Predictions of a model fitted to DFT for possibly hypothetical materials:

Ba3CaCu3SnO9 (P-31m), (0001) surface, from the bulk band edges by ML-DFT-HSE06 → ionization energy 3.80 eV
La6H16Br4N2Ge (P21/c) by ML-r2SCAN+rVV10 → mean electron mass 4.5 m_e
ThTa2O7 (Imma) by ML-DFT-HSE06 → predicted band gap 4.21 eV
a-Ga–Se–S (3 at.% Ga, 87 at.% Se and 10 at.% S) by ML-r2SCAN with HSE06's shift (remark: a learned potential made the glass; this method failed a lab check) → predicted Tauc gap 1.46 eV
trigonal CaZn2P2(0001) on monoclinic HfS3(001) by ML-r2SCAN+rVV10 (remark: this method failed a lab check) → work of separation 0.41 J/m²
bilayer AcTe2Se by ML-r2SCAN+rVV10 (remark: this method failed a lab check) → work of separation 0.361 J/m²
trigonal SrZn2As2(10-11)/hexagonal MoTe2(0001) interface by ML-r2SCAN+rVV10 with HSE06 band edges → valence offset (film less substrate) 1.06 eV
CaAl4O7 (calcium aluminum oxide) (No. 15), neutral O vacancy, in the oxygen-rich limit by ML-DFT-r2SCAN → defect formation energy 6.47 eV
Cu3Al on amorphous ZrO2 by ML-DFT-r2SCAN (remark: a learned potential made the glass) → unrelaxed work of separation 1.54 J/m²
GaSb–InAlAs (In content 68.75%) heterointerface, coherently strained to (001)-oriented InAs0.875P0.125 by ML-HSE06+SOC (remark: this method failed a lab check) → hole barrier from the first layer into the second 0.73 eV
BeAg2SiSe4 (001) (No. 121), from the bulk band edges by ML-r2SCAN+rVV10 → ionization energy 4.60 eV
PbHf0.75Ti0.25O3–Ca0.5Pb0.5Sn0.5Ti0.5O3 heterointerface, coherently strained to (001)-oriented PbSn0.5Ti0.5O3 by an ML model of a dielectric-dependent hybrid+SOC (remark: this method failed a lab check) → hole barrier from the first layer into the second -0.15 eV
intermetallic Ba3SrAu (No. 221) by ML-DFT-r2SCAN → plasma frequency 2.32 eV
YCo2As2 (yttrium cobalt arsenide) (No. 129), (001) surface by ML-DFT-r2SCAN → adsorption energy of NH3 by r2SCAN -1.11 eV
MnCr2NbTe6 (manganese chromium niobium telluride) (No. 163), (2-1-12) surface by ML-DFT-r2SCAN → work function 4.92 eV
InGaAs (In content 18.75%)–GaAsSb (Sb content 25%) heterointerface, coherently strained to (001)-oriented GaAs by ML-HSE06+SOC (remark: this method failed a lab check) → electron barrier from the first layer into the second 0.22 eV
intermetallic RbCs2Na9Bi4 (No. 123) by ML-r2SCAN+rVV10, quasi-harmonic to first order → mean linear thermal expansion at 300 K by r2SCAN 38.9 10⁻⁶/K
P-6m2 TaN(11-20) on Cmc21 Si2N2O(010) by ML-r2SCAN+rVV10 (remark: this method failed a lab check) → work of separation 3.27 J/m²
FeWO4 (iron tungsten oxide) (No. 62), 300 K by ML-DFT-r2SCAN → isotopically pure lattice thermal conductivity 2.62 W/(m K)
Mg2CaSr2Te5 (magnesium calcium strontium telluride) (No. 119) by ML-DFT-r2SCAN → mean lattice thermal conductivity with one isotope of each element at 300 K by the Boltzmann equation in r2SCAN 1.66 W/(m K)
intermetallic Y6AuBi2 (No. 189) by ML-r2SCAN+rVV10 → plasma frequency 2.11 eV
CuSe6Br2 (001) (No. 2) by ML-r2SCAN+rVV10 → surface energy 0.17 J/m2
YAl2P3 (Imm2), (100) surface by ML-DFT-r2SCAN → ionization energy 5.21 eV
film of 1T-PdTe2(0001) on tetragonal Ga2AsP(100) [zincblende (110)] by ML-r2SCAN+rVV10 with HSE06 band edges (remark: this method failed a lab check) → electron barrier 1.20 eV